Values estimated by a neural network for possibly hypothetical materials.

formula & method & electron barrier height [eV] \\
\hline
Bi(0001)/YF3(001) stack & ML-r²SCAN+rVV10 with HSE06 band edges & 4.44 \\
Cd(0001) on BaF2(110) (fluorite structure) & ML-r²SCAN+rVV10 with HSE06 band edges & 3.46 \\
Ru(0001)/SrO(110) stack & ML-r²SCAN+rVV10 with HSE06 band edges & 1.80 \\
Bi(0001)/BaF2(111) stack & ML-r²SCAN+rVV10 with HSE06 band edges & 3.86 \\